* trigonal Y2Pd4In3 (#162): ML-DFT (r2SCAN) Drude plasma energy ħΩ_p 4.12 eV
* Sr2Au2Ga3 (C2/m): ML-DFT (r2SCAN) Drude plasma energy ħΩ_p 4.32 eV
* tetragonal MnFeIn (#107): ML-DFT (r2SCAN) Drude plasma energy ħΩ_p 5.56 eV
* tetragonal Sc2AuGa2 (#127): ML-DFT (r2SCAN) Drude plasma energy ħΩ_p 3.47 eV
* tetragonal Ti5Mg4Ag (#123): ML-DFT (r2SCAN) Drude plasma energy ħΩ_p 2.62 eV
* LuAgSb2 (P4/nmm): ML-DFT (r2SCAN) Drude plasma energy ħΩ_p 4.88 eV
* tetragonal CaY2Cu (#123): ML-DFT (r2SCAN) Drude plasma energy ħΩ_p 2.96 eV
* monoclinic Ca6La8Mg2Ti3Rh3 (#6): ML-DFT (r2SCAN) Drude plasma energy ħΩ_p 1.38 eV
* monoclinic Sc7Al2Ga8Ag2 (#12): ML-DFT (r2SCAN) Drude plasma energy ħΩ_p 2.59 eV
* NaAgRhF6 (P42nm): ML-DFT (r2SCAN) Drude plasma energy ħΩ_p 0.44 eV
* orthorhombic Mg2IrP (#38): ML-DFT (r2SCAN) Drude plasma energy ħΩ_p 4.67 eV
* cubic Sr2CeGe6Pd20 (#225): ML-DFT (r2SCAN) Drude plasma energy ħΩ_p 2.77 eV
* La12AlCu14Si4 (Pm): ML-DFT (r2SCAN) Drude plasma energy ħΩ_p 1.84 eV
* Y2Al2Ge3 (C2/m): ML-DFT (r2SCAN) Drude plasma energy ħΩ_p 2.72 eV
* rhombohedral Pd2Cu3 (#166): ML-DFT (r2SCAN) Drude plasma energy ħΩ_p 6.44 eV
* Mg8Bi (I4/mmm): ML-DFT (r2SCAN) Drude plasma energy ħΩ_p 5.98 eV
* SiY2Sb (Cmcm): ML-DFT (r2SCAN) Drude plasma energy ħΩ_p 2.43 eV
* tetragonal PaRu2Ge2 (#139): ML-DFT (r2SCAN) Drude plasma energy ħΩ_p 3.77 eV
* tetragonal Y2CaIn3 (#123): ML-DFT (r2SCAN) Drude plasma energy ħΩ_p 3.83 eV
* tetragonal Nb2IrB2 (#127): ML-DFT (r2SCAN) Drude plasma energy ħΩ_p 3.92 eV
* tetragonal La2AlFe2Co5Sb3 (#99): ML-DFT (r2SCAN) Drude plasma energy ħΩ_p 2.40 eV
* orthorhombic Hf2Zr4Re3N6 (#18): ML-DFT (r2SCAN) Drude plasma energy ħΩ_p 3.35 eV
* orthorhombic Ba4Ag3Ge (#25): ML-DFT (r2SCAN) Drude plasma energy ħΩ_p 2.09 eV
* cubic Sr2Mn4Ga (#206): ML-DFT (r2SCAN) Drude plasma energy ħΩ_p 1.81 eV
* orthorhombic Ca4Zn2F3 (#46): ML-DFT (r2SCAN) intraband plasma energy at the r2SCAN level 3.03 eV
* hexagonal Y3Sc6Ga10Ru5W (#186): ML-DFT (r2SCAN) Drude plasma energy ħΩ_p 1.80 eV
* RhZr3W8 (R3m): ML-DFT (r2SCAN) Drude plasma energy ħΩ_p 4.02 eV
* orthorhombic BaCu2Al3 (#63): ML-DFT (r2SCAN) intraband plasma energy at the r2SCAN level 2.83 eV
* trigonal Mn2Fe3Pd9Pt2 (#164): ML-DFT (r2SCAN) Drude plasma energy ħΩ_p 4.45 eV
* triclinic Ta2BeZn4Fe4Ni7 (#2): ML-DFT (r2SCAN) Drude plasma energy ħΩ_p 2.64 eV
* TiNi2Ge2 (P4/nmm): ML-DFT (r2SCAN) Drude plasma energy ħΩ_p 3.40 eV
* Hf3Mg9Si4Ni8Sn12 (C2/m): ML-DFT (r2SCAN) Drude plasma energy ħΩ_p 3.06 eV